At the ML-r2SCAN+rVV10 with HSE06 band edges level, a fluorine substitutional on oxygen in Cr3Cd4In3Se12O [P-1] (remark: further charges may be stable) shows a (+1/0) CTL above the VBM of 1.00 eV.
According to ML-DFT-HSE06, a carbon substitutional on nitrogen in β-zirconium nitride chloride (remark: further charges may be stable) has a (+1/0) CTL above the VBM of 0.89 eV.
According to ML-r2SCAN with HSE06 band edges, a lithium interstitial defect in RuIn3 [P42/mnm] (remark: further charges may be stable) has a (+1/0) CTL above the VBM of 0.55 eV.
At the ML-r2SCAN with HSE06 band edges level, a chlorine substitutional on oxygen in Mg3ZnO4 [P-43m] (remark: further charges may be stable) shows a (+1/0) CTL above the VBM of 4.30 eV.
At the ML-r2SCAN with HSE06 band edges level, interstitial fluorine in barium chloride fluoride [P4/nmm] (remark: further charges may be stable) shows a (+1/0) CTL above the VBM of 1.40 eV.
At the ML-r2SCAN with HSE06 band edges level, a chlorine substitutional on oxygen in Sn3GeO8 [Immm] (remark: further charges may be stable) shows a (+1/0) CTL above the VBM of 2.83 eV.
At the ML-r2SCAN with HSE06 band edges level, a hydrogen interstitial defect in Lu4Ti3Ni4O18 [P63mc] (remark: further charges may be stable) shows a (+1/0) CTL above the VBM of 1.57 eV.
According to ML-r2SCAN with HSE06 band edges, a hydrogen interstitial defect in CaMg4Au2O8 [I4/mmm] (remark: further charges may be stable) has a (+1/0) CTL above the VBM of 2.14 eV.
According to ML-DFT-HSE06, Y on Ag's site in Nb5Ag15Te12O8 [C2] (remark: further charges may be stable) has a (+1/0) CTL above the VBM of 0.94 eV.
According to ML-DFT-HSE06, Al on Mg's site in Mg2TaN3 [C2/m] (remark: further charges may be stable) has a (+1/0) CTL above the VBM of 2.12 eV.
At the ML-DFT-HSE06 level, a chlorine substitutional on oxygen in CaCu2O4 [I41/a] (remark: further charges may be stable) shows a (+1/0) CTL above the VBM of 1.60 eV.
According to ML-DFT-HSE06, a zirconium substitutional on scandium in Sr2ScWO6 [R-3] (remark: further charges may be stable) has a (+1/0) CTL above the VBM of 1.68 eV.
According to ML-r2SCAN with HSE06 band edges, a ruthenium substitutional on aluminum in GaAlAs2 [R3m] (remark: further charges may be stable) has a (+1/0) CTL above the VBM of 0.56 eV.
At the ML-DD-RSH-CAM level, an iron substitutional on magnesium in SrMgAsF [P4/nmm] (remark: further charges may be stable) shows a (+1/0) CTL above the VBM of 0.84 eV.
At the ML-DD-RSH-CAM level, phosphorus on the sulfur site in KBiP2S6 [Imma] (remark: further charges may be stable) shows a (+1/0) CTL above the VBM of 1.42 eV.
At the ML-r2SCAN with HSE06 band edges level, a carbon substitutional on oxygen in strontium oxide [P63/mmc] (remark: further charges may be stable) shows a (+1/0) CTL above the VBM of 2.07 eV.
According to ML-r2SCAN with HSE06 band edges, selenium on the tellurium site in AgSbTeSe [P3m1] (remark: further charges may be stable) has a (+1/0) CTL above the VBM of 0.03 eV.
At the ML-DFT-HSE06 level, interstitial oxygen in strontium orthogermanate [P21/c] (remark: further charges may be stable) shows a (+1/0) CTL above the VBM of 1.11 eV.
At the ML-DFT-HSE06 level, a thulium substitutional on sodium in NaErS2 [R-3m] (remark: further charges may be stable; 4f levels left out) shows a (+1/0) CTL above the VBM of 3.23 eV.
According to ML-r2SCAN with HSE06 band edges, F on O's site in Li5TaO5 [C2/m] (remark: further charges may be stable) has a (+1/0) CTL above the VBM of 4.63 eV.
According to ML-DFT-HSE06, cadmium on the silver site in AgCd2AlS4 [Pmn21] (remark: further charges may be stable) has a (+1/0) CTL above the VBM of 2.60 eV.
According to ML-DFT-HSE06, a tin substitutional on indium in indium titanate [Pnma] (remark: further charges may be stable) has a (+1/0) CTL above the VBM of 3.66 eV.
At the ML-DFT-HSE06 level, a chlorine substitutional on oxygen in AuSeO3 [P-1] (remark: further charges may be stable) shows a (+1/0) CTL above the VBM of 1.29 eV.
At the ML-r2SCAN with HSE06 band edges level, a vacancy on the platinum sublattice in CuCoPtS4 [Imma] (remark: further charges may be stable) shows a (+1/0) CTL above the VBM of 0.39 eV.
At the ML-r2SCAN with HSE06 band edges level, Co on Mg's site in MgSc2S4 [Fd-3m] (remark: further charges may be stable) shows a (+1/0) CTL above the VBM of 0.36 eV.
According to ML-r2SCAN with HSE06 band edges, Se on As's site in SrGa2As2 [P2/m] (remark: further charges may be stable) has a (+1/0) CTL above the VBM of 0.80 eV.
According to ML-DFT-HSE06, a cadmium substitutional on silver in Ag3AuSeS [I213] (remark: further charges may be stable) has a (+1/0) CTL above the VBM of 1.00 eV.
At the ML-DD-RSH-CAM level, F vacancy in Na3Sn2ClF6 [R-3c] (remark: further charges may be stable) shows a (+1/0) CTL above the VBM of 4.11 eV.
At the ML-r2SCAN with HSE06 band edges level, a gold substitutional on niobium in magnesium niobate [Pbcn] (remark: further charges may be stable) shows a (+1/0) CTL above the VBM of 1.39 eV.
At the ML-r2SCAN with HSE06 band edges level, an oxygen substitutional on arsenic in Ta4Co5As5 [I-4] (remark: further charges may be stable) shows a (+1/0) CTL above the VBM of 0.71 eV.
At the ML-DD-RSH-CAM level, O vacancy in PdSiO4 [C2/m] (remark: further charges may be stable) shows a (+1/0) CTL above the VBM of 2.30 eV.